Output of a DFT surrogate for real and hypothetical materials (not calculations)

Within ML-DFT-r2SCAN, Ba2Cs2TeSF2 (space group P4mm) is found to have a largest longitudinal d of 3 pC/N.
MgTiN2 (space group I-42d) was studied in ML-DFT-r2SCAN, where its largest longitudinal d equals 4 pC/N.
MgZnHf2O6 (space group R3) was studied in ML-DFT-r2SCAN, where its largest longitudinal d equals 4 pC/N.
BaAu2InSeS3 (space group P1) was studied in ML-r2SCAN+rVV10 and r2SCAN, where its largest longitudinal d equals 9 pC/N.
SrCdZnP2 (space group Cmc21) was studied in ML-DFT-r2SCAN, where its largest longitudinal d equals 18 pC/N.
Ho3CuSiS7 (space group P63) was studied in ML-DFT-r2SCAN, where its largest longitudinal d equals 40 pC/N.
Ta2Cd4NiPdO12 (space group C2) was studied in ML-DFT-r2SCAN, where its largest longitudinal d equals 7 pC/N.
MgZnS2 (space group I-42d) was studied in ML-DFT-r2SCAN, where its largest longitudinal d equals 3 pC/N.
SrMg2CrN4 (space group Pmn21) was studied in ML-DFT-r2SCAN, where its largest longitudinal d equals 8 pC/N.
Within ML-DFT-r2SCAN, Cs3CaZnSb12F43 (space group I-4) is found to have a largest longitudinal d of 17 pC/N.
BaTiTeO6 (space group P312) was studied in ML-DFT-r2SCAN, where its largest longitudinal d equals 1 pC/N.
YPdSb (space group F-43m) was studied in ML-DFT-r2SCAN, where its largest longitudinal d equals 4 pC/N.
Al4ThSe8 (space group R3m) was studied in ML-DFT-r2SCAN, where its largest longitudinal d equals 5 pC/N.
CaGa2P2O7 (space group R32) was studied in ML-DFT-r2SCAN, where its largest longitudinal d equals 1 pC/N.
Sr3Ca6Mg2CuS12 (space group P1) was studied in ML-DFT-r2SCAN, where its largest longitudinal d equals 8 pC/N.
Within ML-r2SCAN+U+rVV10 and HSE06, C3H3MnNaO6 (space group P213) is found to have a largest longitudinal d of 7 pC/N.
Within ML-r2SCAN and HSE06, CuZn2TeO6 (space group P1) is found to have a largest longitudinal d of 12 pC/N.
Within ML-r2SCAN+rVV10 and r2SCAN, GeSBr2O5 (space group P212121) is found to have a largest longitudinal d of 3 pC/N.
Ba2Mg4TlSn2Sb (space group P3m1) was studied in ML-r2SCAN+rVV10 and r2SCAN, where its largest longitudinal d equals 1 pC/N.
Cd5(BO3)3Br (space group Cm) was studied in ML-DFT-r2SCAN, where its largest longitudinal d equals 14 pC/N.
Within ML-DFT-r2SCAN, La3Y3TaNbO16 (space group Cc) is found to have a largest longitudinal d of 8 pC/N.
ZnGaInS2Se2 (space group P1) was studied in ML-r2SCAN+rVV10 and r2SCAN, where its largest longitudinal d equals 4 pC/N.
KVO(AsO4) (space group P212121) was studied in ML-r2SCAN+U and HSE06, where its largest longitudinal d equals 2 pC/N.
CaSnN2 (space group Pna21) was studied in ML-DFT-r2SCAN, where its largest longitudinal d equals 41 pC/N.